C incorporated on the B sublattice in NaCdBSe<sub>3</sub> [Cc] was studied in ML-HSE06 (remark: further charges may be stable), where its ε(1+/0) − E<sub>v</sub> equals 1.16 eV.
Within ML-r²SCAN+rVV10, glassy niobium-germanium-selenium (28 at.% Nb, 21 at.% Ge and 51 at.% Se) (remark: a learned potential made the glass) is found to have a density (d) of 5.20 g cm⁻³.
rhombohedral RhF<sub>3</sub> (10-14) covered by cubic CdS (110) was studied in ML-r²SCAN+rVV10 with HSE06 band edges, where its E<sub>v</sub>(CdS) - E<sub>v</sub>(RhF<sub>3</sub>) equals 0.44 eV.
1L-PtSe<sub>2</sub> on a NbS<sub>2</sub> electrode was studied in ML-r²SCAN+rVV10, where its unrelaxed work of adhesion equals 0.32 J m⁻².
Within ML-HSE06, TbMoTaO6 [Pna21] (remark: 4f levels left out) is found to have a predicted bandgap energy of 1.58 eV.
Cmc21 BaZnF4(010) on Fd-3m Si(100), fit 4 was studied in ML-r²SCAN+rVV10 with HSE06 band edges, where its E<sub>v</sub>(BaZnF<sub>4</sub>) - E<sub>v</sub>(Si) equals -5.25 eV.
Within ML-HSE06, TlHg6Se4Br5 [I4/m] is found to have a predicted bandgap energy of 2.69 eV.
Within ML-r²SCAN on a learned potential's paths, interstitial Ba (Ba<sub>i</sub>) diffusion in BaNiCuSi [P6<sub>3</sub>mc] (path: the easiest) is found to have a migration energy ΔE<sub>m</sub> of 0.49 eV.